Learned estimates of DFT results for possibly hypothetical materials

[ML-r2SCAN+rVV10 with HSE06 band edges] monolayer BiOBr contacted by TaSe2 (remark: this method failed a lab check): electron barrier height = 0.73 eV
[ML-r2SCAN+rVV10 with HSE06 band edges] monolayer WSSe (S side down) contacted by Rh (111) (remark: this method failed a lab check): electron barrier height = 0.80 eV
[ML-r2SCAN+rVV10 with HSE06 band edges] monolayer HfSe2 on VTe2 (remark: this method failed a lab check): electron barrier height = 0.27 eV
[ML-r2SCAN+rVV10 with HSE06 band edges] monolayer SnS contacted by TiSe2 (remark: this method failed a lab check): electron barrier height = 1.88 eV
[ML-r2SCAN+rVV10 with HSE06 band edges] monolayer PtSe2 on Cd(0001) (remark: this method failed a lab check): electron barrier height = 0.55 eV
[ML-r2SCAN+rVV10 with HSE06 band edges] monolayer SnO on Td-WTe2 (remark: this method failed a lab check): electron barrier height = 2.48 eV
[ML-r2SCAN+rVV10 with HSE06 band edges] monolayer HfS2 contacted by Rh (111) (remark: this method failed a lab check): electron barrier height = 0.55 eV
[ML-r2SCAN+rVV10 with HSE06 band edges] monolayer α-In2Se3 (tetrahedral In down) on Sn(101) (remark: this method failed a lab check): electron barrier height = 0.32 eV
[ML-r2SCAN+rVV10 with HSE06 band edges] monolayer BiOI contacted by AuAl2 (111) (remark: this method failed a lab check): electron barrier height = -0.55 eV
[ML-r2SCAN+rVV10 with HSE06 band edges] monolayer ZrNCl contacted by RhTe2 (remark: this method failed a lab check): electron barrier height = 0.50 eV
[ML-r2SCAN+rVV10 with HSE06 band edges] monolayer ZrSe2 on ZrSiTe (remark: this method failed a lab check): electron barrier height = 0.28 eV
[ML-r2SCAN+rVV10 with HSE06 band edges] monolayer HfS2 on Sn(101) (remark: this method failed a lab check): electron barrier height = 0.28 eV